These calculated values have been blurred a little, so none is exact

{"compound": "monoclinic HfO2", "space_group": "P21/c", "system": "S on O's site next to Ti on Hf's site", "method": "approximate HSE06", "binding energy of the complex (S_O^0 + Ti_Hf^-1 -> (S_O–Ti_Hf)^-1, energy released on pairing) [eV]": 0.63}
{"compound": "monoclinic gallium sesquioxide", "system": "Zr_Ga-Li_Ga pair", "method": "approximate HSE06", "(0/+1) CTL above the VBM [eV]": 0.56}